A fitted model's guesses for known or invented materials.

formula & symmetry & system & theory & result \\
\hline
Dy5B2C5 & P4/ncc, tetragonal & (0 0 1) facet & an ML model of the study of adsorption in HSE06 (starting from r2SCAN's structures) & adsorption energy of NH3 by HSE06 -1.1 eV \\
CaCo3Si2 & Imma & - & ML-r2SCAN & shear modulus 99 GPa \\